orthorhombic Y$_{3}$RhIr$_{2}$Mg$_{2}$Sn in #38 | ML-DFT-r2SCAN | ε″ (interband, 1.5 eV): 24.3
cubic Sc$_{3}$Ga$_{3}$Cu$_{3}$TcRu$_{2}$ in #216 | ML-DFT-r2SCAN | ε″ (interband, 1.5 eV): 24.5
rhombohedral Zn$_{2}$CuSn$_{2}$BiRh$_{4}$Au in #160 | ML-DFT-r2SCAN | ε″ (interband, 1.5 eV): 18.5
triclinic La$_{14}$SnGe$_{22}$Te$_{7}$Pd$_{30}$ in #1 | ML-DFT-r2SCAN | ε″ (interband, 1.5 eV): 18.7
Ta2Ru3V3 in Pmmm | ML-DFT-r2SCAN | ε″ (interband, 1.5 eV): 36.7
Ti4AlC2Sb in P-6m2 | ML-DFT-r2SCAN | ε″ (interband, 1.5 eV): 22.9
monoclinic Ta$_{2}$NiHf$_{2}$ in #12 | ML-DFT-r2SCAN | ε″ (interband, 1.5 eV): 30.6
orthorhombic Mg$_{4}$Ti$_{2}$PtRh in #71 | ML-DFT-r2SCAN | ε″ (interband, 1.5 eV): 29.5
cubic Y$_{3}$Bi$_{2}$S$_{2}$ in #199 | ML-DFT-r2SCAN | ε″ (interband, 1.5 eV): 7.9
hexagonal Mg$_{3}$AgSb$_{3}$ in #187 | ML-r2SCAN+rVV10 | ε″ (interband, 1.5 eV): 11.0
orthorhombic V$_{2}$MoN$_{3}$ in #38 | ML-DFT-r2SCAN | ε″ (interband, 1.5 eV): 24.0
rhombohedral Ca$_{10}$Mg$_{6}$CuSn$_{4}$Pt in #148 | ML-DFT-r2SCAN | ε″ (interband, 1.5 eV): 22.6